{"compound": "a-Ta0.9Hf0.1O2.45/InAlAs2", "method": "ML-r2SCAN with hybrid band edges", "remark": "a learned potential made the glass; this method failed a lab check", "conduction-band offset (Ta0.9Hf0.1O2.45 minus InAlAs2) [eV]": 0.98}
{"compound": "a-La0.5Tb0.5O1.09Hf0.27/3C-SiC", "method": "ML-r2SCAN with hybrid band edges", "remark": "a learned potential made the glass; this method failed a lab check; 4f levels left out", "conduction-band offset (La0.5Tb0.5O1.09Hf0.27 minus 3C-SiC) [eV]": 2.02}
{"compound": "a-Sc0.6Si0.4O1.7/GaN", "method": "ML-r2SCAN with hybrid band edges", "remark": "a learned potential made the glass; this method failed a lab check", "conduction-band offset (Sc0.6Si0.4O1.7 minus GaN) [eV]": 2.78}
{"compound": "a-As0.8Tb0.2O2.3/GaN", "method": "ML-r2SCAN with hybrid band edges", "remark": "a learned potential made the glass; this method failed a lab check; 4f levels left out", "conduction-band offset (As0.8Tb0.2O2.3 minus GaN) [eV]": 1.58}
{"compound": "a-Mg0.7B0.3O1.15/GaN", "method": "ML-r2SCAN with hybrid band edges", "remark": "a learned potential made the glass; this method failed a lab check", "conduction-band offset (Mg0.7B0.3O1.15 minus GaN) [eV]": 2.18}
{"compound": "a-Zn0.8Ba0.2O/In2AsP", "method": "ML-r2SCAN with hybrid band edges", "remark": "a learned potential made the glass; this method failed a lab check", "conduction-band offset (Zn0.8Ba0.2O1 minus In2AsP) [eV]": 0.98}
{"compound": "a-Mg0.6Sc0.4O1.2/4H-SiC", "method": "ML-r2SCAN with hybrid band edges", "remark": "a learned potential made the glass; this method failed a lab check", "conduction-band offset (Mg0.6Sc0.4O1.2 minus 4H-SiC) [eV]": 0.36}
{"compound": "a-Al0.7Mg0.3O0.98P0.25/GaN", "method": "ML-r2SCAN with hybrid band edges", "remark": "a learned potential made the glass; this method failed a lab check", "conduction-band offset (Al0.7Mg0.3O0.98P0.25 minus GaN) [eV]": 2.05}
{"compound": "a-TiZnO3/GaN", "method": "ML-r2SCAN with hybrid band edges", "remark": "a learned potential made the glass; this method failed a lab check", "conduction-band offset (TiZnO3 minus GaN) [eV]": 0.96}
{"compound": "a-Mg0.7Sc0.3O1.15/ML WS2", "method": "ML-r2SCAN with hybrid band edges", "remark": "a learned potential made the glass; this method failed a lab check", "conduction-band offset (Mg0.7Sc0.3O1.15 minus WS2) [eV]": 2.82}
{"compound": "a-Ca2Lu2O5/GaN", "method": "ML-r2SCAN with hybrid band edges", "remark": "a learned potential made the glass; this method failed a lab check", "conduction-band offset (Ca2Lu2O5 minus GaN) [eV]": 1.25}
{"compound": "a-Si0.6Ga0.4O1.8/InGaAs2", "method": "ML-r2SCAN with hybrid band edges", "remark": "a learned potential made the glass; this method failed a lab check", "conduction-band offset (Si0.6Ga0.4O1.8 minus InGaAs2) [eV]": 2.86}